A fitted model's guesses for real and hypothetical materials (not simulated directly)

At the ML-r2SCAN meta-GGA level, Ni<sub>3</sub>Pt on an Al<sub>2</sub>O<sub>3</sub> substrate, with 2 O/nm² at the interface (remark: a learned potential made the glass) shows an unrelaxed W<sub>sep</sub> of 1.80 J m-2.

According to ML-r2SCAN with HSE06 band edges, YIr2 on N-terminated diamond(001) (remark: this method failed a lab check) has an n-type Schottky barrier height of 3.48 eV.

According to ML-r2SCAN meta-GGA, Ba<sub>16</sub>Zr<sub>7</sub>RuO<sub>32</sub> (space group #123) (remark: without LO-TO splitting) has a highest phonon wavenumber at q = 0 (without LO–TO splitting) of 749 1/cm.

According to ML-r2SCAN meta-GGA, an amorphous SiO<sub>2</sub>/HfO<sub>2</sub> gate stack with 75% Ca–25% Dy oxide dipole layer (remark: a learned potential made the glass; this method failed a lab check; the HfO2 is largely crystalline) has a change in threshold voltage of -0.770 V.